Er3CuSnS7 (P63), C on S's site by ML-DD-RSH-CAM (remark: further charges may be stable; 4f levels left out) => (0/−) acceptor level above the valence band 1.90 eV
Pd (111) on top of Mo-terminated MoB2 (0001) by ML-r2SCAN+rVV10 (remark: this method failed a lab check) => separation work 5.12 J/m^2
Cu2HgTaSe4 (P21/m) by ML-r2SCAN+rVV10 => G 11.8 GPa
Zn3Pd9La (C2/m), Zn and La on each other's sites, charge: 0 by ML-r²SCAN => energy required to interchange two atoms on nearby lattice sites 2.11 eV